Estimates, from a fitted model

compound | ML-estimated refraction index
NdLi$_{3}$Sb$_{2}$: 3.66
Cd$_{4}$CsP$_{3}$: 3.43
RbTl$_{0.89}$Cl$_{2.85}$Br$_{0.15}$: 1.79
HgLiClO$_{4}$: 1.67
AlGe$_{2}$KO$_{6}$: 1.68
SrSnSi$_{3}$O$_{9}$: 1.63
AuTiK$_{3}$I$_{8}$Cl$_{2}$: 2.18
SrGeV$_{2}$O$_{8}$: 1.95
K$_{0.92}$Na$_{0.08}$FeS$_{2}$O$_{8}$: 1.69
CuRbBr$_{3}$: 1.89
MgRbSb: 2.85
PtZnSm$_{2}$Ba$_{2}$O$_{8}$: 2.15
H$_{4}$Br$_{2}$O$_{3}$ [Pmmn]: 1.72
CdLa$_{2}$Se$_{4}$: 2.71
Cs$_{4}$Bi$_{2}$Cu$_{0.6}$Mn$_{0.4}$Cl$_{12}$: 1.83
PdN$_{2}$H$_{6}$O$_{2}$: 1.77
Ba2ZrSi2O8 [P4bm]: 1.76
Rb$_{2}$MnLi$_{2}$O$_{6}$: 1.93
CaHfB$_{2}$O$_{6}$: 1.79
CoH$_{4}$CF$_{3}$: 1.49
CuFeKBr$_{3}$Cl$_{3}$: 2.09
N$_{2}$H$_{8}$Zn$_{2}$Se$_{3}$O$_{12}$: 1.70
Nd$_{3}$B$_{5}$O$_{12}$: 1.83
CrH$_{9}$Cl$_{3}$N$_{3}$: 1.70